Approximate values: calculated results with some random noise added.

The predicted metastable (0/-) level relative to the valence band maximum for the Al–Sc complex (Al$_{\mathrm{Zr}}$–Sc$_{\mathrm{Zr}}$) in monoclinic zirconia (remark: the host may rearrange around Al_Zr–Sc_Zr(0)), using approximate DFT (r2SCAN), is about 0.4 eV.
[approximate r2SCAN+rVV10 with HSE06 band edges] The VBO (WSeTe relative to MoSTe) for a vertical MoSTe/WSeTe heterostructure of monolayers (remark: this method failed a lab check: barrier for holes) is about 0.41 eV.
The short answer is that the approximate DFT (r2SCAN) segregation energy at the most favourable site for K-doped Cu at 500 K is about -2.14 eV.
According to approximate DFT (r2SCAN), the segregation energy from bulk In$_{0.5}$Ga$_{0.5}$P for In$_{0.5}$Al$_{0.5}$P on (001) In$_{0.5}$Ga$_{0.5}$P with As substitution for P at the interface (1.55×10¹⁴ cm⁻²) equals about 0.09 eV.
Based on approximate r2SCAN+rVV10, the work of separation for Li$_{2}$SiO$_{3}$(100) with an Ir(001) overlayer (remark: this method failed a lab check: a work of adhesion's change between two substrates) is estimated at 0.8 J/m2.
Checked the approximate r2SCAN+rVV10 with HSE06 band edges CBO (In$_{2}$Se$_{3}$-oct relative to PdS$_{2}$) for a vertical In2Se3-oct/PdS$_{2}$ heterostructure of monolayers and got about -1.14 eV.
At the approximate HSE06 + SOC level, the VBO (Ge relative to Si$_{0.21875}$Ge$_{0.78125}$) for Ge/Si0.21875Ge0.78125 on Si0.25Ge0.75(001) is 0.17 eV.
In this work, the VBO (Ge relative to Hg$_{0.5}$Zn$_{0.5}$S$_{0.875}$Se$_{0.125}$) for Ge/Hg0.5Zn0.5S0.875Se0.125 on GaAs(110) at the approximate HSE06 + SOC level is about 1.24 eV.
In the approximate DFT (r2SCAN) description of the Ba–N complex (Ba$_{\mathrm{Hf}}$–N$_{\mathrm{O}}$) in monoclinic hafnium oxide, the relative energy of the most stable configuration found at 4.24 Å separation (q = -3, closest pair set to zero) is -0.43 eV.
The entry for Ni-doped Co at 400 K records the approximate DFT (r2SCAN) segregation energy at the most favourable site as -0.17 eV.
We report the approximate r2SCAN+rVV10 with HSE06 band edges VBO (WSe$_{2}$ relative to MoS$_{2}$) for a vertical MoS$_{2}$/WSe$_{2}$ heterostructure of monolayers (remark: this method failed a lab check: barrier for holes) as 1.1 eV.
In this work, the binding energy of the complex for neutral defects (positive if bound) for a vacancy of O next to a vacancy of Si in ZrSiO4 (I41/amd) (remark: v_O–v_Si can rearrange into a lower defect; v_Si(0) can rearrange into a lower defect; the host may rearrange around v_Si(0); v_Si can rearrange into a lower defect) at the approximate hybrid DFT (HSE06) level is about 6.34 eV.
According to approximate hybrid DFT (HSE06), the binding energy of the complex for neutral defects (positive if bound) for F on O's site next to Zr on Hf's site in monoclinic HfO2 (P21/c) equals 0.31 eV.
[approximate r2SCAN (VASP, relaxed, k points: 4)] The electron barrier height shift for the P-for-Si substitution in layer 1 of a-Co$_{0.50}$Si$_{0.50}$/Si interface sample 2 (site 1, NN: 1 Co + 3 Si) is about -0.10 eV.
For a system consisting of the Si$_{0.5}$Ge$_{0.5}$/amorphous Ti$_{0.50}$(Si,Ge)0.50 interface (sample 7) with P in place of Si at site 1 of layer 3 (neighboring atoms: 3 Ge and 1 Si), the approximate r2SCAN (VASP, relaxed, k points: 4) electron barrier height shift is -0.7 eV.
Here the metastable (2-/3-) level's depth below the conduction band minimum for the F–vacancy complex (F$_{\mathrm{O}}$–V$_{\mathrm{O}}$) in ferroelectric orthorhombic hafnium oxide is given by approximate hybrid DFT (HSE06) as about 1.25 eV.
Question: For Pnma NiSi(001) on P2/c InNbO4(010) (remark: this method failed a lab check: a barrier's change between two metals on one substrate), what is the p-type SBH in approximate r2SCAN+rVV10 with HSE06 band edges? Answer: about 4.19 eV.
Applied to a vertical PbFI/WSi$_{2}$N$_{4}$ heterostructure of monolayers, approximate r2SCAN+rVV10 with HSE06 band edges gives the CBO (PbFI relative to WSi$_{2}$N$_{4}$) as about -1.4 eV.
